Every entry in this file is a machine-learned estimate of what the listed functional would return, not a calculated or measured result. Some random noise has been added.

The ML-estimated r2SCAN segregation energy (best interface site versus semiconductor bulk, negative values favour pile-up) for Sn on a host lattice site at the buried interface of AuGa-covered SiGe(001) (remark: an idealized interface) is -0.7 eV.
With exchange and correlation described by ML-estimated HSE06, the binding energy (separated minus paired, all defects neutral) for substitutional N on the Si site and Zr on a host lattice site on neighbouring sites in silicon is about 2.3 eV.
For the nearest-neighbour configuration of one Ti atom in place of a host Ca atom and Al at an interstitial site in fluorite CaF2, we find the ML-estimated HSE06 binding energy (neutral pair relative to its separate neutral parts, positive if bound) to be 0.7 eV.
The table lists the ML-estimated r2SCAN relaxed work of adhesion for Cu(001) bonded to Ta-ended TaB2(0001) (aluminium diboride structure) with Al at a dose of 2.3e14 cm^-2 in between (remark: not checked against measurements) as 3.75 J/m².
ML-estimated r2SCAN puts the interface segregation energy (lowest-energy interface site minus semiconductor bulk site) for As at a site normally held by Si at the plane of contact between TiSi and SiGe(110) (remark: an idealized interface) at -0.9 eV.
The ML-estimated r2SCAN prediction for the interfacial dopant segregation energy of the Zn interstitial placed at the CuAl (relaxed from COD 9017528)-on-Si(001) interface (remark: an idealized interface) is -1.3 eV.
In the ML-estimated HSE06 description of Ni occupying one Ge site as a nearest neighbour of Cu at an interstitial site in germanium, the binding energy (energy released when two neutral defects form a neutral pair) is 1.4 eV.
Estimated film-substrate work of separation (including relaxation, with the impurity remaining on the surface where it is more stable) for the Tl(0001)/rhombohedral MoB2-type MoB2(01-12) interface after the addition of 13.9 atoms of O per square nanometre (remark: not checked against measurements) (ML-estimated r2SCAN): 1.0 J/m2.
Entry for a cluster of one Te and two C substituted next to a vacancy in Si (Fd-3m): ML-estimated HSE06 full dissociation energy (cost of separating the cluster into a vacancy and individual dopants, all neutral) = about 3.9 eV.
Going by ML-estimated r2SCAN+rVV10, the interfacial work of separation (both surfaces relaxed, impurity retained by the one that binds it more strongly) for a film of Ag(111) on Ta-ended TaN(10-11) (tungsten carbide structure) with 2.7 F atoms per square nanometre at the interface (remark: this method has passed no lab check, and failed one on pairs that react) should be 1.7 J/m2.
Here the relaxed separation energy per unit area for K(110) deposited over O at 11.3 atoms per nm² on Si-ended X1 oxyorthosilicate-type La2SiO5(010) (remark: not checked against measurements) is given by ML-estimated r2SCAN as 0.1 J/m².
The value we adopt for the ML-estimated r2SCAN+rVV10 relaxed separation work (lower of the values for leaving the impurity on the film or on the substrate) of Co(0001) on Al-ended γ-LiAlO2-type LiAlO2(101) with H impurities at 1.1e15 cm⁻² trapped beneath the film (remark: this method failed a lab check: a work of adhesion's change between two substrates) is about 1.14 J/m².
As for the NiAl(110)/α-MoB-type MoB(110) boundary decorated with Cl at 13.4 atoms per nm² (remark: this method has passed no lab check, and failed one on pairs that react), the relaxed adhesion energy (work per area to split the interface, minimized over which surface keeps the impurity) with ML-estimated r2SCAN+rVV10 comes out at 1.61 J/m2.
Here the binding energy (cost of moving the two defects far apart, all species neutral) for substitutional Ge on the Al site and the Sb-on-As substitution side by side in zinc-blende AlAs is given by ML-estimated HSE06 as 0.51 eV.
For Li(110) bonded to Nb-ended NbB2(0001) (aluminium diboride structure) with a sheet density of 1.3e15 S atoms per cm² in between (remark: this method has passed no lab check, and failed one on pairs that react), ML-estimated r2SCAN+rVV10 gives the relaxed separation work as about 2.2 J/m2.
For one O atom in an interstitial position where amorphous Ta0.7La0.3O2.2 meets Si(001) (remark: an idealized interface; a learned potential made the glass), the segregation energy per dopant atom at the ML-estimated r2SCAN level of theory is -0.8 eV.
Checked the ML-estimated HSE06 total complex binding energy (summed formation energies of the neutral constituents minus that of the neutral cluster) for the dopant-decorated vacancy In2BV in Si (Fd-3m) and got 3.93 eV.
